Learned estimates of DFT results for possibly hypothetical materials:

At the ML-r2SCAN meta-GGA level, the (131) surface plane of ZnGaAl (space group Cmmm) shows an electron work function of 4.17 eV.